A fitted model's guesses for known or invented materials (not first-principles results)

formula; symmetry; case; functional; remark; result
film of titanium diboride on InAlP2 (110); -; -; ML-DFT-r2SCAN; -; interfacial energy 2.01 J m-2
Mg5(BO3)3F; Pnma; Br_O, at the chemical potential limit most favorable to the defect; ML-r²SCAN with HSE06 band edges; further charges may be stable; formation energy (E_F = E_g/2) 2.79 eV
In0.875Ga0.125As/InAs0.0625P0.6875Sb0.25 on In0.8125Ga0.1875P(001); -; -; ML-HSE06 with spin–orbit coupling; this method failed a lab check; conduction band offset ΔE_c (positive if lower in In0.875Ga0.125As) 0.36 eV
Mg8Hg3MoS12; P1; Li_Hg, at the chemical potential limit most favorable to the defect; ML-r²SCAN+rVV10 with HSE06 band edges; further charges may be stable; formation energy (E_F = E_g/2) 0.09 eV
Cu3Au(111) on ZnAl2O4(001) (spinel structure); -; -; ML-r²SCAN+rVV10; this method failed a lab check; ideal work of separation (W_sep) 0.84 J m-2
SrMg2Sb2 (0001)/potassium hexachloroplatinate (110) heterointerface; -; -; ML-r²SCAN+rVV10 with HSE06 band edges; -; valence band offset ΔE_v (positive if lower in K2PtCl6) 2.40 eV
(10-1)-oriented ScTi2Ru5 surface; C2/c; -; ML-DFT-r2SCAN; -; adsorption energy E_ads of S at the r2SCAN level -3.26 eV
K3Pa3Pb3Se4O8; C2/c; -; ML-DFT-HSE06; -; predicted VBM–CBM gap 2.42 eV